Surrogate-model predictions

Compound, Functional, Remark, Work of separation per unit area [J m⁻²]
Im-3m Mo(110) on I4/mmm Ba2SnO4(001), estimated r²SCAN+rVV10, this method failed a lab check: work of separation, 0.82
P63mc ZnS (10-10)/Fm-3m PbSe (111) interface, estimated r²SCAN+rVV10, -, 0.36
C2/m Ga2O3 (100)/Pnnm FeSe2 (010) interface, estimated r²SCAN+rVV10, -, 0.35
Pm-3m YbHg (111)/Fm-3m Xe (110) interface, estimated r²SCAN+rVV10, this method failed a lab check: work of separation, 0.28